These calculated values have been blurred a little, so none is exact

Q: What does approximate HSE06 give for migration of the iron interstitial in HfO2 (space group Pca21) (polar orthorhombic, net charge 0, unpaired electrons: 2)?
A: The E_m along [0 0 1] is 1.7 eV.

Task: estimate the approximate r²SCAN result for migration of the hydrogen interstitial in AlAs (space group F-43m) (zinc-blende, singly negative).
Answer: 3D migration barrier 1.19 eV